According to ML-r²SCAN with HSE06 band edges, F on Se's site in Sc2SeO2 (Immm) (remark: further charges may be stable) has a (+/0) defect level above the top of the valence band of 2.7 eV. At the ML-HSE06+SOC level, InGaAs (25% In)/GaAsSb (43.75% Sb) on a (110) InP substrate (remark: this method failed a lab check) shows a valence band offset E<sub>v</sub>(In<sub>0.25</sub>Ga<sub>0.75</sub>As) − E<sub>v</sub>(GaAs<sub>0.5625</sub>Sb<sub>0.4375</sub>) of -0.3 eV. At the ML-r²SCAN+rVV10 level, K<sub>2</sub>AlGa<sub>4</sub>Cu<sub>3</sub>GeSe<sub>12</sub> (Pcca) shows an average electron effective mass of 0.3 m0. According to ML-r²SCAN+rVV10 with HSE06 band edges, R-3m As(0001) on I41/a SrZnF4(001) (remark: this method failed a lab check) has an E<sub>c</sub> − E<sub>F</sub> at the interface of 2.2 eV. According to ML-r²SCAN+rVV10 with HSE06 band edges, a film of monoclinic La<sub>2</sub>SiO<sub>5</sub> (100) on cubic CsPbF<sub>3</sub> (100) has a valence band offset E<sub>v</sub>(La<sub>2</sub>SiO<sub>5</sub>) − E<sub>v</sub>(CsPbF<sub>3</sub>) of -1.7 eV. According to ML-r²SCAN+rVV10 with HSE06 band edges, Cr (110) on bixbyite-structured Y<sub>2</sub>O<sub>3</sub> (110) has an E<sub>c</sub> − E<sub>F</sub> at the interface of 1.6 eV. According to ML-r²SCAN+rVV10 with HSE06 band edges, a cubic SrHg (100) contact to cubic spinel ZnAl<sub>2</sub>S<sub>4</sub> (100) (remark: this method failed a lab check) has an E<sub>c</sub> − E<sub>F</sub> at the interface of 0.5 eV. According to ML-r²SCAN+U, Mn<sub>5</sub>SeBr<sub>11</sub> (P1) has an average electron effective mass of 4 m0. At the ML-r²SCAN level, ordered Cu<sub>5</sub>Ni<sub>2</sub>Se<sub>3.5</sub>S<sub>3.5</sub> (P2/m) shows a modulus of rigidity (G) of 22 GPa. According to ML-GGA-PBEsol, Lu<sub>5</sub>Pd<sub>2</sub>Bi (I4/mcm) has a modulus of rigidity (G) of 24 GPa. According to ML-r²SCAN, Na<sub>2</sub>NiO<sub>4</sub>(010) surface (Pbca) has a surface energy of 0.4 J m-2. According to ML-r²SCAN with HSE06 band edges, a VPt<sub>2</sub>/GaAs (001) Schottky junction (remark: this method failed a lab check) has an E<sub>c</sub> − E<sub>F</sub> at the interface of 0.7 eV. At the ML-HSE level, gallium antimonate (GaSbO<sub>4</sub>) (I-4) shows an ε<sub>∞</sub> of 2.5. At the ML-r²SCAN level, a Zr<sub>3</sub>Cu<sub>4</sub>Si<sub>2</sub>/AlGaN<sub>2</sub> (10-10) Schottky junction shows an interfacial energy per unit area (γ<sub>int</sub>) of 0.3 J m-2. According to ML-r²SCAN+U+rVV10, Sr<sub>2</sub>BaO<sub>2</sub>Br<sub>2</sub> (I4/mmm) has an E<sub>f</sub> of -2.8 eV atom⁻¹. According to ML-r²SCAN, zirconium phosphate sulfate (Zr<sub>2</sub>(PO<sub>4</sub>)<sub>2</sub>(SO<sub>4</sub>)) (Cc) has an average electron effective mass of 10 m0. According to ML-r²SCAN, Cs<sub>2</sub>K<sub>4</sub>Zn<sub>2</sub>O<sub>5</sub>(101) surface (P4<sub>2</sub>/mnm) has a valence band maximum below the vacuum level of 2.2 eV. At the ML-r²SCAN level, a (10-10) slab of strontium metaphosphate (SrP<sub>2</sub>O<sub>6</sub>) (P-31m) shows a surface energy of 0.7 J m-2. According to ML-r²SCAN, KTe<sub>2</sub>O<sub>6</sub> (Pna2<sub>1</sub>) has an ε<sub>s</sub> of 18. At the ML-r²SCAN+rVV10 with HSE06 band edges level, monolayer WS2 on NiSi2(111) (remark: this method failed a lab check) shows an E<sub>c</sub> − E<sub>F</sub> at the interface of 0.7 eV. According to ML-r²SCAN, Sc<sub>4</sub>Co<sub>12</sub>Si<sub>4</sub>BC<sub>3</sub> (Fmm2) has an electron-phonon resistivity at 300 K of 63 μΩ cm. At the ML-RPBE level, Sr<sub>3</sub>In<sub>2</sub>(001) surface (I4/mmm) shows a DFT-RPBE adsorption energy E<sub>ads</sub> of N of -0.2 eV. At the ML-r²SCAN level, crystalline W3Al on amorphous HfSiO4 (remark: a learned potential made the glass) shows an unrelaxed work of separation of 1.8 J m-2. According to ML-r²SCAN, CaAs<sub>2</sub>O<sub>6</sub>(2-1-12) surface (P-31m) (from the bulk band edges) has a valence band maximum below the vacuum level of 8.2 eV. At the ML-r²SCAN level, Fe<sub>4</sub>NGa<sub>5</sub>(211) surface (P4/m) shows a surface energy of 1.1 J m-2. According to ML-HSE06+SOC, In<sub>0.3125</sub>Ga<sub>0.6875</sub>As<sub>0.1875</sub>P<sub>0.8125</sub>/InGaSb (25% In) on a (001) InP substrate (remark: this method failed a lab check) has a conduction band offset E<sub>c</sub>(In<sub>0.25</sub>Ga<sub>0.75</sub>Sb) − E<sub>c</sub>(In<sub>0.3125</sub>Ga<sub>0.6875</sub>As<sub>0.1875</sub>P<sub>0.8125</sub>) of 0.3 eV. According to ML-r²SCAN, Pd<sub>2</sub>CoCa<sub>4</sub> (R-3m) has a B<sub>0</sub> of 43 GPa. According to ML-r²SCAN, Ra<sub>2</sub>Ta<sub>2</sub>O<sub>7</sub>(010) surface (Cmcm) (from the bulk band edges) has a valence band maximum below the vacuum level of 7.2 eV. According to ML-r²SCAN+rVV10, a Fe2P-type Pd<sub>2</sub>Si (11-21)/hexagonal BN (0001) stack, coincidence cell 2 (remark: this method failed a lab check) has a work of separation of 0.4 J m-2. According to an ML model of a dielectric-dependent hybrid+SOC, NaTaO3/CaHfO3 on KNbO3(001) (remark: this method failed a lab check) has a conduction band offset E<sub>c</sub>(CaHfO<sub>3</sub>) − E<sub>c</sub>(NaTaO<sub>3</sub>) of 2.3 eV. According to ML-GGA-PBEsol, MnFe<sub>3</sub>Re<sub>4</sub>IrRu<sub>3</sub>(110) surface (P222<sub>1</sub>) has a surface energy of 3.3 J m-2. According to ML-r²SCAN, a-Sb<sub>35</sub>Se<sub>46</sub>Si<sub>19</sub> (remark: a learned potential made the glass) has an ε(0) of 15.